Neural-network predictions for real and hypothetical materials (not calculations).

ML-r2SCAN run on orthorhombic Sc5Al2In4Ga5 [Pbam] finished: volume = 19.7 Å3/atom
ML-r2SCAN run on orthorhombic LaSnSi [Cmcm] finished: cohesive energy Ec including the spin-orbit interaction = 4.53 eV/atom
ML-r2SCAN+U run on tetragonal Ca3Al2O7 [I4/mmm], neutral oxygen vacancy (VO) finished: total magnetic moment difference (cell with one vacancy minus perfect cell) = -0.217 Bohr magnetons
ML-r2SCAN run on tetragonal MgCoPt [P4/mmm] finished: C33 = 181 GPa